Estimates for ideal, clean interfaces

Task: estimate the surrogate r2SCAN+rVV10 result for the Pt<sub>3</sub>Sn(111)/Ti-terminated Ti<sub>2</sub>GaC(0001) (211 MAX structure) interface (remark: this method has passed no lab check, and failed one on pairs that react).
Answer: work of separation 4.96 J/m²

Task: estimate the surrogate r2SCAN+rVV10 result for PaIr<sub>3</sub>(111) on hexagonal NbN(10-10).
Answer: work of separation 2.85 J/m²

Task: estimate the surrogate r2SCAN+rVV10 result for Mn<sub>2</sub>Au(110) on Nb<sub>4</sub>N<sub>5</sub>(100).
Answer: work of separation 2.2 J/m²

Q: What does surrogate r2SCAN+rVV10 give for YSi(111) on Ba<sub>2</sub>PCl(10-14) (remark: this method failed a lab check: work of separation)?
A: The work of separation is 0.91 J/m².

Task: estimate the surrogate r2SCAN+rVV10 result for Na(100) on Dy(10-10).
Answer: work of separation 0.84 J/m²

Task: estimate the surrogate r2SCAN+rVV10 result for Fm-3m Ni(110) on P21/m TaSe3(001).
Answer: work of separation 2.39 J/m²

Task: estimate the surrogate r2SCAN+rVV10 result for Bi<sub>3</sub>Se<sub>4</sub>(0001) on Ba<sub>3</sub>SnO(100).
Answer: work of separation 1.88 J/m²

Task: estimate the surrogate r2SCAN+rVV10 result for WTe<sub>2</sub>(001) on ZnGeN<sub>2</sub>(100) (remark: this method failed a lab check: work of separation).
Answer: work of separation 0.46 J/m²